According to ML-HSE06+SOC, the In<sub>0.125</sub>Al<sub>0.4375</sub>Ga<sub>0.4375</sub>As/AlAs<sub>1−x</sub>Sb<sub>x</sub> (x = 0.25) heterojunction, pseudomorphic on In<sub>0.7</sub>Al<sub>0.3</sub>As(001) (remark: this method failed a lab check) has a conduction band offset ΔE<sub>c</sub> (positive if lower in In<sub>0.125</sub>Al<sub>0.4375</sub>Ga<sub>0.4375</sub>As) of 0.19 eV.
At the ML-r2SCAN+U+rVV10 level, the (001) surface of TiVO4(OLi) in P21/c shows a surface energy σ of 0.80 J m-2.